None of the values below was calculated or measured; each is a machine-learned estimate of what the named method would yield. Some random noise has been added.

Next is the Mo(110)/NbB(010) (CrB type) stack with 10.8 atoms/nm² of F between the layers (remark: not checked against measurements), where ML-r2SCAN puts the work of separation after relaxation at 0.8 J m⁻².
Checked the ML-r2SCAN segregation energy per dopant atom for an interstitial Al atom at the interface of HfSiO4 on Si(100) (remark: an idealized interface; a learned potential made the glass) and got about -2.0 eV.
When germanium-site aluminum neighboring silicon-site bismuth in zinc-blende SiGe (an ordered alloy) is treated with ML-HSE06, the E_bind (positive = bound) for neutral defects is about 1.7 eV.
For an interstitial S atom at the interface of Si(100) with an overlayer of Hf0.6Mg0.4O1.6 (remark: an idealized interface; a learned potential made the glass), we find the ML-r2SCAN segregation energy (best interface site versus semiconductor bulk, negative values favour pile-up) to be about -2.22 eV.
The ML-HSE06 result for the binding energy E_b (energy cost of separating the pair) for neutral defects of substitutional vanadium paired with nitrogen in an interstitial position in Si-I is 3.1 eV.
For the In_{Si}–Ni_{Ge} complex in zinc blende SiGe (compositionally ordered alloy), the E_b (neutral defects, isolated defects minus complex) at the ML-HSE06 level of theory is 0.3 eV.
This section concerns a pair made of an interstitial Cu atom and Bi incorporated on the Hf sublattice (Cu_i–Bi_Hf) in m-hafnium dioxide, whose E_bind (neutral defects, positive means attraction) in ML-HSE06 is 0.9 eV.
Using ML-HSE06, we find that the total vacancy-dopant binding energy for a vacancy whose nearest neighbours include two Al and one N in diamond cubic Si (Fd-3m) (remark: all defects neutral) is 4.88 eV.
